{"formula": "Ir4Ni5ZnV2", "sg": "P-3m1", "xc": "ML-DFT (r2SCAN)", "cohesive energy [eV/atom]": 5.53}